Surrogate-model predictions

ML-estimated HSE06 gives the nearest-neighbour pair of one Sr atom in place of a host Hf atom and a single Cr interstitial in HfO2 in Pca21 a neutral complex dissociation energy of 5.7 eV.